Machine-learning estimates, not calculations

Compound  Symmetry  System  Functional  Result
monoclinic HfO2  P21/c  nearest-neighbor pair of a N atom at an interstitial site and a P atom occupying an O site  surrogate HSE06  neutral-state association energy 2.24 eV
theta-Al2O3  -  single Sc atom replacing Al immediately neighbouring the C-on-O substitution  ML-HSE06  binding energy of the complex formed via C_O(+5) + Sc_Al(0) → C_O–Sc_Al(+5) 0.26 eV